# Neural-network predictions for materials that may not exist

We ran ML-r2SCAN with HSE06's shift on amorphous Si13.4La7.3P6.7W4.5O68.1 (remark: a learned potential made the glass; this method failed a lab check) and found that its estimated Eg (Tauc) is 4.85 eV.
When amorphous Al12Lu10.8Y9.3Si6.6O61.3 is calculated with ML-r2SCAN with HSE06's shift (remark: a learned potential made the glass; this method failed a lab check), the estimated Eg (Tauc) is 5.80 eV.
We ran ML-r2SCAN with HSE06's shift on amorphous arsenic-selenium-sulfur (12 at.% As, 84 at.% Se and 4 at.% S) (remark: a learned potential made the glass; this method failed a lab check) and found that its estimated Eg (Tauc) is 1.48 eV.
We ran ML-r2SCAN with HSE06's shift on amorphous Mg29.9Si8.7Ge4.8O56.7 (remark: a learned potential made the glass; this method failed a lab check) and found that its estimated Eg (Tauc) is 4.72 eV.
When amorphous tin-arsenic-tellurium-selenium (43 at.% Sn, 8 at.% As, 17 at.% Te and 32 at.% Se) is calculated with ML-r2SCAN with HSE06's shift (remark: a learned potential made the glass; this method failed a lab check), the estimated Eg (Tauc) is 0.58 eV.
When amorphous La26.7P8K3.4O61.8 is calculated with ML-r2SCAN with HSE06's shift (remark: a learned potential made the glass; this method failed a lab check), the estimated Eg (Tauc) is 5.34 eV.
When amorphous Ge6Se83S11 is calculated with ML-r2SCAN with HSE06's shift (remark: a learned potential made the glass; this method failed a lab check), the estimated Eg (Tauc) is 1.58 eV.
We ran ML-r2SCAN with HSE06's shift on amorphous Ca28.8Si14.2O57.1 (remark: a learned potential made the glass; this method failed a lab check) and found that its estimated Eg (Tauc) is 5.65 eV.
We ran ML-r2SCAN with HSE06's shift on amorphous Ti17.6Te9.7Y7.3O65.5 (remark: a learned potential made the glass; this method failed a lab check) and found that its estimated Eg (Tauc) is 3.83 eV.
When amorphous La13.9Ti12.1Zr9.6O64.3 is calculated with ML-r2SCAN with HSE06's shift (remark: a learned potential made the glass; this method failed a lab check), the estimated Eg (Tauc) is 4.58 eV.
When amorphous germanium-antimony-selenium-sulfur (39 at.% Ge, 18 at.% Sb, 30 at.% Se and 13 at.% S) is calculated with ML-r2SCAN with HSE06's shift (remark: a learned potential made the glass; this method failed a lab check), the estimated Eg (Tauc) is 0.65 eV.
When amorphous Si27.5Ti7.8O53.1N11.7 is calculated with ML-r2SCAN with HSE06's shift (remark: a learned potential made the glass; this method failed a lab check), the estimated Eg (Tauc) is 3.97 eV.
When amorphous Zr15.9Al12Hf7.4O64.7 is calculated with ML-r2SCAN with HSE06's shift (remark: a learned potential made the glass; this method failed a lab check), the estimated Eg (Tauc) is 5.33 eV.
When amorphous zinc-silver-selenium (38 at.% Zn, 25 at.% Ag and 37 at.% Se) is calculated with ML-r2SCAN with HSE06's shift (remark: a learned potential made the glass; this method failed a lab check), the estimated Eg (Tauc) is 1.46 eV.
When amorphous Zr29.2Ti8.2O37.5N25 is calculated with ML-r2SCAN with HSE06's shift (remark: a learned potential made the glass; this method failed a lab check), the estimated Eg (Tauc) is 3.10 eV.
When amorphous Pb22.4Zr18.4O59.2 is calculated with ML-r2SCAN with HSE06's shift (remark: a learned potential made the glass; this method failed a lab check), the estimated Eg (Tauc) is 3.03 eV.